Formula, Method, Remark, Average bond length d_avg [Å]
glassy ZnO-In2O3-BaO (molar ratio 61:22:17.1), ML-r²SCAN+rVV10, a learned potential made the glass, 2.20